1. Li2Y8SiTe9 in P63/mmc, (20-21) surface: ML-RPBE adsorption energy of N by RPBE -1.1 eV
2. Ir2Sn3Zn2Mg8La in I4/mmm, #139, paired Sn-on-Zn and Zn-on-Sn antisites, charge: 0: ML-r2SCAN energy to exchange two nearby atoms 0.7 eV